Calculated results with some random noise added

Calculations on C on O's site next to Ca on Ga's site in beta-Ga2O3 in C2/m with approximate HSE06 (remark: the host may rearrange around C_O–Ca_Ga(+1)) yield an E(1+/0) - E_VBM of 2.81 eV.

With approximate HSE06, we obtain for Ag migration by the interstitial mechanism in LaAlO3 in R-3c (rhombohedral, charge +2, unpaired electrons: 1) a 3D migration barrier of 1.4 eV.

With approximate r²SCAN, we obtain for H migration by the interstitial mechanism in Au in Fm-3m (fcc) a 3D migration barrier of 0.17 eV.

Calculations on Ge on Al's site next to Mg on Al's site in alpha-Al2O3 in R-3c with approximate HSE06 (remark: some electrons of Ge_Al–Mg_Al(-3) may be the host's own) yield an E_CBM - E(2−/3−) of -0.45 eV.

With approximate HSE06, we obtain for the Mo_In–C_O complex in bixbyite diindium trioxide (remark: C_O–Mo_In(+6) has rearranged away from the named sites; C_O–Mo_In(+6) may not be converged; the host may rearrange around C_O–Mo_In(+6); the host may rearrange around C_O(+4); a level of C_O–Mo_In may be missing) a pairing energy (C_O^{4+} + Mo_In^{2+} → (C_O–Mo_In)^{6+}, positive if bound) of -2.51 eV.

Calculations on the Sn_Ga–Mg_Ga complex in zinc-blende gallium monoarsenide with approximate HSE06 yield a pairing energy (neutral pair from neutral constituents, positive if bound) of 1.39 eV.

With approximate HSE06, we obtain for the W_Mo–N_S complex in molybdenite (moly disulfide) in P6_3/mmc, No. 194 a pairing energy (n-type limit, E_F = E_c, positive if bound) of -0.33 eV.

Calculations on the H_i–F_O complex in hafnium zirconate (HfZrO4) in Pc, No. 7 (compositionally ordered alloy) with approximate HSE06 yield a pairing energy (F_O^{1+} + H_i^{1-} → (F_O–H_i)^{0}, positive if bound) of 0.15 eV.